Estimates for ideal, clean interfaces

Li(110)/Sc-terminated aluminium diboride-structured ScB₂(0001) interface | estimated r²SCAN+rVV10 (remark: this method has passed no lab check, and failed one on pairs that react) | ideal work of separation: 1.61 J m-2
P63/mmc AlTi4N3(0001) on P21/c Ba2Bi2O5(100) | estimated r²SCAN+rVV10 (remark: this method failed a lab check: work of separation) | ideal work of separation: 2.52 J m-2